Estimates, from a fitted model

For each compound: ML-estimated melting point [K]; ML-estimated volume per atom [Å³]; ML-estimated formation enthalpy [eV/atom]; ML-estimated Debye temperature θ_D [K]
YV2: 1509, 19.24, 0.04, 230
Si0.9996B0.0004S2: 1268, 24.6, -0.87, 260
Tl3SbSe3: 624, 29.5, -0.35, 110
Eu2H: 978, 28.9, -0.40, 170
Mg(NH3)2F2: 602, 9.11, -1.22, 450
Na1.99Se0.96S0.04: 1332, 26.1, -1.22, 280
Hf5Pb4: 1752, 22.8, -0.32, 210
CoSn3: 957, 20.8, -0.11, 270
Zr6Al2Co: 1658, 20.3, -0.39, 320
monoclinic tetrachlorostannane (SnCl4) [P21/c]: 281, 31.8, -1.08, 130
BiRh2: 1349, 16.92, -0.11, 220
Nd26In9Rh8: 1107, 27.8, -0.61, 180
Gd26Fe8Zn9: 1066, 24.9, -0.21, 210
Cs3EuF6: 1166, 23.9, -3.41, 180
Mg4PbSe3: 1383, 23.8, -1.11, 260
Ag7SbSe6: 931, 22.9, -0.17, 150
ErTe2Br11: 554, 35.0, -0.88, 120
Cs3ErCl6 [Fm-3m]: 1121, 37.5, -2.48, 150
Cs2Sn(AsSe3)2: 774, 32.1, -0.65, 150
NdCrAgS4: 1460, 20.6, -1.23, 260
Ca3La2Ga14O27: 1847, 12.85, -2.61, 430
PH5: 124, 12.37, 0.05, 230
HoGd3: 1501, 32.3, -0.09, 180
SRh: 1544, 14.80, -0.47, 410